Within ML-r2SCAN+rVV10 with HSE06 band edges, an I4/mmm bismuth oxytelluride (103)/P4₂/nmc zirconia(100) junction is found to have a valence offset (film less substrate) of 2.98 eV.
Fm-3m Na2Te(111) on P63mc ZnO(10-10) was studied in ML-r2SCAN+rVV10 with HSE06 band edges, where its valence offset (film less substrate) equals 1.00 eV.
Within ML-r2SCAN+rVV10 with HSE06 band edges, I4/mcm KN3(100) on P63/mmc MoSe2(0001), fit 2 is found to have a valence offset (film less substrate) of -0.79 eV.
Within ML-r2SCAN+rVV10 with HSE06 band edges, Pn-3m SiC2N4(110) on R-3c GaBO3(10-11) is found to have a valence offset (film less substrate) of 1.45 eV.
Within ML-r2SCAN+rVV10 with HSE06 band edges, a P3₁21 selenium(101̄0)/Cm AlGa₃N₄(010) [wurtzite (11-20)] junction is found to have a valence offset (film less substrate) of 0.93 eV.
Within ML-r2SCAN+rVV10 with HSE06 band edges, a Pca2₁ Bi₂MoO₆(110)/I4/mmm Cs₂HgO₂(001) junction is found to have a valence offset (film less substrate) of -1.08 eV.
P-1 Fe3Al2Si3(001) on Fm-3m Na2S(111) was studied in ML-r2SCAN+rVV10 with HSE06 band edges, where its valence offset (film less substrate) equals 2.73 eV.
Within ML-r2SCAN+rVV10 with HSE06 band edges, a Cmcm La₃TaO₇(001)/Pm3̄m strontium titanate (100) junction is found to have a valence offset (film less substrate) of 0.14 eV.
Within ML-r2SCAN+rVV10 with HSE06 band edges, a R3̄m bismuth telluride (0001)/P6₃mc zinc oxide (101̄0) junction is found to have a valence offset (film less substrate) of 0.99 eV.
Within ML-r2SCAN+rVV10 with HSE06 band edges, a Fd3̄m zinc chromite (110)/Pnma lanthanum borate (011) junction is found to have a valence offset (film less substrate) of 0.78 eV.
Within ML-r2SCAN+rVV10 with HSE06 band edges, a R3m indium monoselenide (0001)/P4̄m2 Si₃Ge(112) [diamond structure (110)] junction is found to have a valence offset (film less substrate) of -0.24 eV.
Within ML-r2SCAN+rVV10 with HSE06 band edges, a P3̄m1 neodymium oxyselenide (011̄1)/F4̄3m beryllium selenide (110) junction (remark: 4f levels left out) is found to have a valence offset (film less substrate) of 0.07 eV.
Within ML-r2SCAN+rVV10 with HSE06 band edges, a Pnma dicalcium germanide (011)/F4̄3m zinc sulfide (110) junction is found to have a valence offset (film less substrate) of 2.25 eV.
Within ML-r2SCAN+rVV10 with HSE06 band edges, a Pnma dicalcium silicate (110)/R3c lanthanum indate (112̄0) junction is found to have a valence offset (film less substrate) of -0.34 eV.
an I4/mcm tribarium silicate (001)/F4̄3m gallium arsenide (100) junction, fit 2 was studied in ML-r2SCAN+rVV10 with HSE06 band edges, where its valence offset (film less substrate) equals -1.43 eV.
F-43m TiCoSb(110) on P212121 GeF2(011) was studied in ML-r2SCAN+rVV10 with HSE06 band edges, where its valence offset (film less substrate) equals 1.98 eV.